formula; symmetry; system; method; result
orthorhombic GaAuCaSr; No. 38; (120) slab; an ML model of the study of adsorption in HSE06+D4 (starting from r²SCAN's structures); adsorption energy of N by HSE06+D4 -0.8 eV
NiCoSi2; P21/m; (011) surface; ML-BEEF-vdW, on RPBE's structures; adsorption energy of CO by BEEF-vdW -1.2 eV
cubic Ir6Y2B; No. 225; (210) slab; ML-r²SCAN; adsorption energy of H2O by r2SCAN -1.0 eV
monoclinic Ta3GdO9; No. 11; (10-2) slab; an ML model of the study of adsorption in HSE06 (starting from r²SCAN+U's structures); adsorption energy of NH3 by HSE06 -1.1 eV
Pd29Se4; P4mm; (201) surface; ML-RPBE; adsorption energy of N by RPBE 0.5 eV
rhombohedral SnTiBiTlO6; No. 160; (11-20) slab; an ML model of the study of adsorption in HSE06 (starting from r²SCAN's structures); adsorption energy of H by HSE06 -0.6 eV
orthorhombic ZrBiS3; No. 62; (001) slab; an ML model of the study of adsorption in HSE06+D4 (starting from r²SCAN+rVV10's structures); adsorption energy of H2O by HSE06+D4 -0.6 eV
orthorhombic ScAmDyCl9; No. 33; (010) slab; ML-r²SCAN; adsorption energy of O by r2SCAN 2.1 eV
CaZr8Co7Cu7Ru; Amm2; (001) surface; ML-RPBE; adsorption energy of H by RPBE -0.6 eV
monoclinic Sn3Bi5Y8Te24; No. 8; (001) slab; ML-r²SCAN; adsorption energy of H2O by r2SCAN -0.6 eV
Cu2HfSe3; C2/m; (20-1) surface; ML-RPBE; adsorption energy of C by RPBE 4.3 eV
cubic TaTi3C3; No. 221; (110) slab; ML-RPBE; adsorption energy of H by RPBE -0.9 eV
tetragonal NbTi2Ge2; No. 127; (221) slab; ML-RPBE; adsorption energy of CO by RPBE -2.2 eV
tetragonal Mo20Co2Fe3; No. 87; (310) slab; ML-RPBE; adsorption energy of O by RPBE -1.6 eV
tetragonal Zn4CuSc5; No. 123; (102) slab; ML-RPBE; adsorption energy of H by RPBE -0.8 eV
hexagonal Mg4Mo2Sc; No. 191; (10-11) slab; an ML model of the study of adsorption in HSE06 (starting from r²SCAN's structures); adsorption energy of H by HSE06 -0.9 eV
monoclinic BiAuSb; No. 5; (001) slab; ML-RPBE; adsorption energy of H by RPBE 0.4 eV
ScInSe2; R-3m; (11-23) surface; an ML model of the study of adsorption in HSE06+D4 (starting from r²SCAN's structures); adsorption energy of O by HSE06+D4 0.4 eV
tetragonal AlCuIr2; No. 139; (100) slab; ML-r²SCAN; adsorption energy of OOH by r2SCAN 3.0 eV
cubic TiNi3; No. 221; (111) slab; ML-r²SCAN; adsorption energy of NH3 by r2SCAN -1.2 eV
rhombohedral Pt2Ti3C2; No. 166; (0001) slab; an ML model of the study of adsorption in HSE06+D4 (starting from r²SCAN's structures); adsorption energy of O by HSE06+D4 2.3 eV
Pm5Ag3; I4/mcm; (112) surface; ML-RPBE; adsorption energy of CO by RPBE -2.3 eV
Y4Ir3Ge; Pmm2; (001) surface; an ML model of the study of adsorption in HSE06+D4 (starting from r²SCAN's structures); adsorption energy of H by HSE06+D4 -0.9 eV
tetragonal TiAl3 (titanium trialuminide); No. 139; (112) slab; an ML model of the study of adsorption in HSE06 (starting from r²SCAN's structures); adsorption energy of CO by HSE06 -1.7 eV
trigonal Sn3Pt2; No. 164; (01-11) slab; ML-r²SCAN; adsorption energy of H by r2SCAN 0.1 eV
monoclinic CuCa3Ge3; No. 12; (100) slab; ML-RPBE; adsorption energy of N by RPBE -0.1 eV
monoclinic SiZrO4; No. 13; (010) slab; ML-RPBE; adsorption energy of Cl by RPBE 1.2 eV
monoclinic Co10N7; No. 12; (20-1) slab; ML-r²SCAN; adsorption energy of H by r2SCAN -0.5 eV
orthorhombic YGe; No. 63; (131) slab; ML-RPBE; adsorption energy of CO by RPBE -0.8 eV
orthorhombic Cd2CaO3; No. 59; (100) slab; ML-RPBE; adsorption energy of C by RPBE 4.4 eV
tetragonal Rh5FeTa2B2; No. 127; (311) slab; ML-RPBE; adsorption energy of O by RPBE -1.6 eV
tetragonal Rh2PtPd2Al18Th; No. 115; (001) slab; ML-r²SCAN; adsorption energy of OOH by r2SCAN 2.2 eV